Estimated by a model fitted to DFT

crystal  functional  remark  result
YB4(001) (P4/mbm)/MgS(100) (Fm-3m)  estimated r2SCAN+rVV10  this method failed a lab check: work of separation  work of interfacial separation 1.36 J/m²
I4/mcm Hf2Ge(112) on Fm-3m AcH2(111)  estimated r2SCAN+rVV10  -  work of interfacial separation 1.89 J/m²
BaHCl(001) (P4/nmm)/Na3P(0001) (P6_3/mmc)  estimated r2SCAN+rVV10  -  work of interfacial separation 0.24 J/m²
AgAlTe2(110) (I-42d)/GaSb(110) (F-43m)  estimated r2SCAN+rVV10  -  work of interfacial separation 1.01 J/m²
HfRu(110) (Pm-3m)/CaSc2O4(001) (Pnma)  estimated r2SCAN+rVV10  this method failed a lab check: work of separation  work of interfacial separation 2.22 J/m²
Pm-3m BaNbO3(100) on Pm-3m VIr3(100)  estimated r2SCAN+rVV10  -  work of interfacial separation 3.14 J/m²
Hf2S(0001) (P6_3/mmc)/SrNb2O6(101) (P2_1/c)  estimated r2SCAN+rVV10  this method failed a lab check: work of separation  work of interfacial separation 2.81 J/m²
KMgF3(110) (Pm-3m)/BaO2(001) (I4/mmm)  estimated r2SCAN+rVV10  -  work of interfacial separation 0.5 J/m²
Sn(110) (I4_1/amd)/Ta5Si3(110) (I4/mcm)  estimated r2SCAN+rVV10  -  work of interfacial separation 2.92 J/m²
K2PdCl6(111) (Fm-3m)/NaYS2(0001) (R-3m)  estimated r2SCAN+rVV10  -  work of interfacial separation 0.53 J/m²
NbB2(10-11) (P6/mmm)/HfSi(110) (Pnma)  estimated r2SCAN+rVV10  -  work of interfacial separation 2.75 J/m²
As(0001) (R-3m)/NbIr3(100) (Pm-3m)  estimated r2SCAN+rVV10  -  work of interfacial separation 2.87 J/m²
Co2B(110) (I4/mcm)/NdSe(100) (Fm-3m)  estimated r2SCAN+rVV10  -  work of interfacial separation 2.58 J/m²
Pd3P2S8(0001) (P-3m1)/KYS2(0001) (R-3m)  estimated r2SCAN+rVV10  -  work of interfacial separation 0.31 J/m²
La(111) (Fm-3m)/MoTe2(0001) (P6_3/mmc)  estimated r2SCAN+rVV10  this method failed a lab check: work of separation  work of interfacial separation 1.43 J/m²
Al(111) on O-ended PtCoO2(0001) (delafossite structure)  estimated r2SCAN+rVV10  this method has passed no lab check, and failed one on pairs that react  work of separation (WoS) 4.56 J/m²
BaNb4O6(001) (P4/mmm)/Nb(110) (Im-3m)  estimated r2SCAN+rVV10  -  work of interfacial separation 2.29 J/m²
Pm-3n W(100) on I-42m NiSi3P4(102)  estimated r2SCAN+rVV10  this method failed a lab check: work of separation  work of interfacial separation 3.78 J/m²
Cu3Al(100) (Pmmn)/Ni2In3(10-10) (P-3m1)  estimated r2SCAN+rVV10  -  work of interfacial separation 2.79 J/m²
HfMo2(110) (Fd-3m)/Y3TaO7(100) (C222_1)  estimated r2SCAN+rVV10  this method failed a lab check: work of separation  work of interfacial separation 2.7 J/m²
I4/mmm Y2BiO2(001) on C2/m TaSb2(10-1)  estimated r2SCAN+rVV10  -  work of interfacial separation 2.55 J/m²
Mo3Ge(110) (Pm-3n)/ScNi2(110) (Fd-3m)  estimated r2SCAN+rVV10  -  work of interfacial separation 5.84 J/m²
Ti3Al(0001) (P6_3/mmc)/Co2MnGa(110) (Fm-3m)  estimated r2SCAN+rVV10  -  work of interfacial separation 4.61 J/m²
Hf2S(0001) (P6_3/mmc)/HgIn(10-14) (R-3m)  estimated r2SCAN+rVV10  -  work of interfacial separation 2.78 J/m²
Nb(110) (Im-3m)/Cu2ZnSiS4(110) (Pmn2_1)  estimated r2SCAN+rVV10  this method failed a lab check: work of separation  work of interfacial separation 1.95 J/m²
ScB2(11-20) (P6/mmm)/AcH2(111) (Fm-3m)  estimated r2SCAN+rVV10  -  work of interfacial separation 1.8 J/m²
InTe(100) (Fm-3m)/FeNi3(111) (Pm-3m)  estimated r2SCAN+rVV10  -  work of interfacial separation 1.92 J/m²
Ir2P(110) (Fm-3m)/GdScO3(100) (Pnma)  estimated r2SCAN+rVV10  this method failed a lab check: work of separation  work of interfacial separation 1.91 J/m²
Hf2Si(001) (I4/mcm)/Ta2Se3(10-1) (P2_1/m)  estimated r2SCAN+rVV10  -  work of interfacial separation 2.2 J/m²
Fm-3m Ni(111) on Cmcm HfSi2(010)  estimated r2SCAN+rVV10  -  work of interfacial separation 4.76 J/m²
P42/mnm TiO2(100) on P4/nmm BiOF(001)  estimated r2SCAN+rVV10  -  work of interfacial separation 0.44 J/m²
I4/mcm Zr2Si(101) on I4/mmm Th2N2Te(101)  estimated r2SCAN+rVV10  this method failed a lab check: work of separation  work of interfacial separation 1.41 J/m²